Estimates, from a fitted model

Columns: ML-estimated fundamental gap [eV]; ML-estimated Debye temperature Θ_D [K]
rhombohedral Ba3NaNb0.75Ta0.25O6 [R-3c] is 3.78 318
Rb2NaVS4 is 2.18 190
Ba0.0776P0.8924Se2 is 2.22 160
BaIn0.9Cu1.1P2 is 0.84 298
cubic CsZnN [F-43m] is 1.34 207
Ge0.97Si0.03Se2 is 2.33 183
In0.23Sb0.5Ga0.77As0.5 is 0.60 274
Cs2KYI6 is 3.84 108
Mg0.3Mn0.7SiN2 is 3.72 731
cubic Ti0.7C0.3O [P2_13] is 0.40 666
RbZnAs is 1.16 237
TlHS is 2.10 124
LaCuSe0.9S0.1O is 2.82 285
Sr3LaRhO6 is 2.38 399
BaS0.2Se0.8 is 3.34 209
strontium gadolinium tantalate (Sr2GdTaO6) is 4.66 410